formula, space group, method, B/G ratio
Fe2Ge2BiPd12, Pm, ML-r2SCAN meta-GGA, 3.93